Approximate values from a learned model for materials that may not exist (not first-principles results).

ML-r²SCAN run on ScMnPd6 (No. 123) finished: ΔE_f = -0.60 eV per atom
ML-r²SCAN run on LiInO2 (No. 166), Li and In on each other's sites, charge: 0 finished: close anti-site pair energy = 1.15 eV
ML-r2SCAN+U run on Na4U2Zn3B4WO20 (No. 6) finished: estimated VBM–CBM gap = 2.22 eV
ML-r²SCAN run on TiO2 (P42/nmc), (100) surface, from the bulk band edges finished: ionization energy = 7.19 eV